At the ML-r²SCAN+rVV10 level, SiSnSe2SO (space group P-1) shows a 11 component of the elastic stiffness tensor in Voigt notation of 44 GPa.
According to ML-r²SCAN+U, PbAl₂(P₂O₇)₂ (space group P1̄, triclinic) has a 11 component of the elastic stiffness tensor in Voigt notation of 176 GPa.
According to ML-r²SCAN+U, NpLaO₅ (space group Pbcm, orthorhombic) has a 11 component of the elastic stiffness tensor in Voigt notation of 156 GPa.
At the ML-r2SCAN level, Tb2GeLa2Te8 (space group P-1) shows a 11 component of the elastic stiffness tensor in Voigt notation of 58 GPa.
At the ML-r2SCAN level, MgCoIr3Pd2 (space group R-3m) shows a 11 component of the elastic stiffness tensor in Voigt notation of 420 GPa.
According to ML-r2SCAN, Hf₆NiAl₂ (space group P6̄2m, hexagonal) has a 11 component of the elastic stiffness tensor in Voigt notation of 224 GPa.
According to ML-r2SCAN, Ir₂CrSb (space group Fm3̄m, cubic) has a 11 component of the elastic stiffness tensor in Voigt notation of 242 GPa.
At the ML-r2SCAN level, Lu₃Sc₉Si₂O₂₂ (space group Pnnm, orthorhombic) shows a 11 component of the elastic stiffness tensor in Voigt notation of 264 GPa.
According to ML-r2SCAN, Ru₂FePd (space group Fm3̄m, cubic) has a 11 component of the elastic stiffness tensor in Voigt notation of 337 GPa.
At the ML-r²SCAN+rVV10 level, Yb₅Zn₁₀Ti₂O (space group R3m, rhombohedral) shows a 11 component of the elastic stiffness tensor in Voigt notation of 143 GPa.
According to ML-r2SCAN, U(AsO₄)H (space group P2₁/c, monoclinic) has a 11 component of the elastic stiffness tensor in Voigt notation of 99 GPa.
According to ML-r2SCAN, CaZn₄S₅ (space group P2₁3, cubic) has a 11 component of the elastic stiffness tensor in Voigt notation of 96 GPa.